Properties predicted by machine learning (not simulated directly)

We ran ML-r2SCAN on cubic Ir4Sn7Sb (iridium tin antimonide) [P-43m] and found that its ΔEf is -0.22 eV atom⁻¹.

We ran ML-G0W0 with spin-orbit coupling on trigonal Ca4Cd2As2S3 [P-3m1] and found that its predicted band gap is 1.93 eV.